Estimates, from a fitted model

For each compound: ML-estimated bandgap [electron volts]; ML-estimated thermal conductivity [W/(cm K)]; ML-estimated characteristic Debye temperature [K]; ML-estimated Young's modulus [GPa]
Cs6Nb2Te6P2O31 3.25 0.0140 310 82
Li0.5Cu2.5SbS4 1.14 0.0196 300 63
Co(BiO2)2 (R-3m, rhombohedral) 2.21 0.0193 230 68
SrPr2Te4 1.37 0.0104 180 53
KC1.84Si0.16N3 4.76 0.0260 310 28.8
Na8Bi2MnSe4S4 1.46 0.0067 230 43.3
Sr3Ge3ClO8 4.75 0.0227 380 100
CsScTaPS7 2.11 0.0085 210 36.6